ML-r2SCAN with HSE06 band edges predicts that Nb on W's site in Ag2W2O7 (P-1) (remark: further charges may be stable) has a (0/1−) charge transition level above the VBM of 0.6 eV.
ML-r2SCAN predicts that BaSnP2 (P41212) has an E_form of -0.7 eV/atom.
ML-r2SCAN gives amorphous Si70Sc30 oxynitride with 27% N (remark: a learned potential made the glass) a formation energy of -2.6 eV/atom.
ML-r2SCAN predicts that VCoNiSb (P-43m) has a modulus of rigidity of 54 GPa.
ML-r2SCAN gives Bi6TiV2O16 (C2) a mh of 5 m_e.
ML-r2SCAN gives the dilute limit of Bi doping in Nb a solution energy referenced to the solute's elemental chemical potential of -0.1 eV.
ML-r2SCAN predicts that the dilute limit of V doping in bcc Ag has a solution energy referenced to the solute's elemental chemical potential of 1.1 eV.
ML-r2SCAN predicts that ZrO(SeO₃) (Pnma) (remark: without LO-TO splitting) has a highest optical phonon frequency at Γ of 935 cm-1.
ML-r2SCAN predicts that a (110)-oriented surface of TlCrO₃ (Pm3̄m) has a specific surface energy of 1.1 J/m2.
ML-HSE06 + spin-orbit coupling predicts that the Si₁₋ₓGeₓ (x = 0.90625)–Si₁₋ₓGeₓ (x = 0.28125) heterointerface on Cd₀.₁₈₇₅Mg₀.₈₁₂₅S(110) (remark: this method failed a lab check) has a conduction-band edge of the second layer above that of the first layer of -0.2 eV.
ML-r2SCAN predicts that CsBiCl₄ (C2) has a modulus of rigidity of 4.2 GPa.
ML-r2SCAN+rVV10 with HSE06 band edges predicts that YS(0001) [R3m] with a SrTl(111) [Pm3̄m] overlayer (remark: this method failed a lab check) has an electron injection barrier of 0.7 eV.
ML-r2SCAN predicts that the SiO₂–Ba₃V interface (remark: a learned potential made the glass; this method failed a lab check) has an effective gate work function φm,eff of 2.8 eV.
ML-r2SCAN+rVV10 with HSE06 band edges predicts that Ti(0001) deposited on B₂O₃(011̄1) (trigonal boria type) has an electron injection barrier of 3.2 eV.
ML-r2SCAN+U gives a neutral N vacancy in AgMn2(PN4)2·2H2O (P1) (N-rich) an E_f of 0.8 eV.
ML-r2SCAN+rVV10 predicts that a Lu₂Si₂O₇(110) [C2/m]/BaO(100) [Fm3̄m] stack (remark: this method failed a lab check) has an ideal work of separation of 1.1 J/m2.
ML-r2SCAN predicts that YPtIn (P6̄2m) has an electron-phonon resistivity at 300 K of 46 micro-ohm cm.
ML-r2SCAN+rVV10 gives a Sr(0001) [P6₃/mmc]/WC(112̄0) [P6̄m2] stack (remark: this method failed a lab check) an ideal work of separation of 2.3 J/m2.
ML-r2SCAN+rVV10 gives a Ta(110) [Im3̄m]/LaTaO₄(100) [P2₁/c] stack, coincidence cell 2 (remark: this method failed a lab check) an ideal work of separation of 1.6 J/m2.
ML-r2SCAN with HSE06 band edges gives the point defect Sᵢ in MgS (P6₃mc) (remark: further charges may be stable) a (1+/0) charge transition level above the VBM of 0.7 eV.
ML-r2SCAN+rVV10 gives Ru(0001) deposited on Si-terminated CoSi(111) (FeSi type) (remark: this method failed a lab check) an ideal work of separation of 4.3 J/m2.
ML-r2SCAN+rVV10 predicts that R-3 BaSnF6(10-10) on Fm-3m BaSe(100) (remark: this method failed a lab check) has an ideal work of separation of 0.5 J/m2.
ML-r2SCAN predicts that AgNa₃Pa₄O₁₂ (Cmm2) has an E_form of -3.1 eV/atom.
ML-r2SCAN gives AlMgNbTeO₈ (C2) a bulk modulus K of 153 GPa.